Estimates only: a machine-learned model predicted what each named method would give, and no value below is a calculation or measurement. Some random noise has been added.

The estimated HSE06 value of the binding energy (cost of moving the two defects far apart, all species neutral) for substitutional Au on the Zn site directly beside Cd occupying one Zn site in ZnTe (F-43m) is 0.53 eV.
The estimated HSE06 prediction for the full dissociation energy (cost of separating the cluster into a vacancy and individual dopants, all neutral) of a single BiIn2V defect in Si (Fd-3m) is about 5.4 eV.
Estimated separation energy per unit area (after relaxation, impurity kept on the side that minimizes the energy) for the Ag(111)/TiSi-ended Mn5Si3-type Ti5Si3(10-11) interface after the addition of 2.5 atoms/nm² of B (remark: this method has passed no lab check, and failed one on pairs that react) (estimated r2SCAN+rVV10): about 2.3 J/m².
[estimated HSE06] The total binding energy (energy released on assembling the neutral cluster from isolated neutral defects) for a complex of one vacancy and two B and two Ge on adjoining lattice sites in silicon is about 2.6 eV.
Modelling one vanadium atom in an interstitial position immediately neighbouring the In-on-Si substitution in Si with estimated HSE06, one finds that the binding energy (energy released when two neutral defects form a neutral pair) is 1.4 eV.
Property: impurity-modified work of separation; system: a film of Ru(0001) on PdCoO2(01-12) (delafossite structure) with Cr at a coverage of 0.42 ML at the interface (remark: not checked against measurements); estimated r2SCAN value: 2.9 J/m².
Note that the estimated r2SCAN minimum segregation energy (interface minus semiconductor interior, at the most favourable site) for the amorphous Al0.6Hf0.4O1.7/SiGe(001) heterointerface hosting the Nb_i defect (remark: an idealized interface; a learned potential made the glass) is about -0.05 eV.
Entry for TiN(001) deposited over P at 5.0 atoms per nm² on WC-ended W2C(110) (ζ-Fe2N structure) (remark: not checked against measurements): estimated r2SCAN relaxed separation work = about 1.01 J/m2.
As for Be at a site normally held by Si where amorphous ErLaO3 meets Si(001) (remark: an idealized interface; a learned potential made the glass), the segregation energy per atom (most stable interface position minus a position inside the semiconductor) with estimated r2SCAN comes out at about -0.6 eV.
If you need the relaxed separation work for the Al3Sc(111)/C54-type TiSi2(111) interface after the addition of 1/3 ML of H (remark: not checked against measurements), estimated r2SCAN gives 1.4 J/m2.
According to estimated r2SCAN, the interface segregation energy (referenced to the dopant inside the semiconductor, negative if the best interface site attracts it) for the Co interstitial at the Ge(001) face beneath a layer of amorphous PrYO3 (remark: an idealized interface; a learned potential made the glass) equals -0.40 eV.
Our estimated r2SCAN estimate of the relaxed separation energy per unit area for Pb(111) on Hf-ended HfB2(0001) (aluminium diboride structure) with 9.2 B atoms per square nanometre between them (remark: not checked against measurements) is 2.09 J/m².
